# Predictions of a model fitted to DFT for materials that may not exist

Calculations on Li14Mn2O9 (P-3) (at 300 K) with ML-r2SCAN+U yield a lattice thermal conductivity including grain-boundary scattering (100 nm grains) of 4.00 W/m-K.
Calculations on Y2RuGaC (P4/mmm, tetragonal) with ML-r2SCAN yield a wavelength at the reflectance minimum of 548 nm.